Surrogate-model predictions

* zinc-blende SiGe (space group F-43m), nearest-neighbor pair of an O atom at an interstitial site and Ag in place of one Si atom, an ordered alloy: ML-HSE06 binding energy (positive if they attract) (Ag_Si(-2) + O_i(0) → Ag_Si–O_i(-2)) 0.2 eV
* zinc-blende GaAs, complex of an In atom occupying a Ga site and a N atom at an interstitial site: ML-HSE06 charge-neutral pair binding energy 0.09 eV
* beta-Ga2O3 (space group C2/m), B_Ga-Na_i pair: estimated HSE06 binding energy of the neutral pair 0.47 eV
* 4H-SiC, Cr_C-N_i complex: ML-predicted HSE06 binding energy of the complex formed via Cr_C(+1) + N_i(0) → Cr_C–N_i(+1) 1.52 eV
* alpha-quartz SiO2 (space group P3221), Be substituting for Si in the first coordination shell of one C atom in place of a host O atom: surrogate HSE06 (remark: shallow levels aren't counted) transition level above valence band (+2/+1) 2.88 eV
* bixbyite In2O3, -3 state of Ga_In bound to a nearest-neighbour In vacancy: ML-HSE06 diffusion barrier 2.2 eV
* zinc-blende ZnSe, C_Se-N_i complex: ML-predicted HSE06 binding energy for E_F pinned at the valence band's top 2.28 eV
* wurtzite GaN, interstitial Co atoms with charge 0: ML-predicted HSE06 diffusion barrier 0.7 eV
* 2H-MoS2, complex of I on the S site and Si at a S site: surrogate HSE06 binding energy of the pair in charge state +1 0.11 eV
* rutile TiO2, Ga_Ti substitutional defect adjacent to Na at an interstitial site: surrogate HSE06 energy released by the reaction Ga_Ti(-1) + Na_i(+1) → Ga_Ti–Na_i(0) 0.16 eV
* zinc-blende CdTe, single K atom replacing Cd next to a single Cd vacancy: ML-HSE06 (remark: shallow levels aren't counted) ε(-1/-3) − E_V 1.02 eV
* cubic Sc2O3 (space group Ia-3), nearest-neighbor pair of Cl on the O site and Ag on the Sc site: ML-estimated HSE06 energy lowering upon pairing, Ag_Sc(-2) + Cl_O(0) → Ag_Sc–Cl_O(-2) 1.17 eV